# Estimates from a network trained on simulations for known or invented materials (not simulated directly)

ML-r2SCAN+rVV10 with HSE06 band edges gives monolayer BiOCl on ZrTe2 (remark: this method failed a lab check) an electron injection barrier of 0.32 eV. an ML model of a dielectric-dependent hybrid + spin-orbit coupling predicts that β-Al0.5In0.25Ga1.25O3/β-Ga0.5Al1.5O3 grown on β-In0.25Ga1.75O3(−201) (remark: this method failed a lab check) has a valence band offset E_v(β-Al0.5In0.25Ga1.25O3) − E_v(β-Al1.5Ga0.5O3) of 0.45 eV. ML-r2SCAN+D4 predicts that tetragonal ThOS (space group P4/nmm, no. 129) has an estimated bandgap of 1.57 eV. ML-r2SCAN+rVV10 predicts that Ni(111) on a MoB2(01−12) (rhombohedral MoB2 type) substrate (remark: this method failed a lab check) has an interfacial work of separation of 3.97 J/m².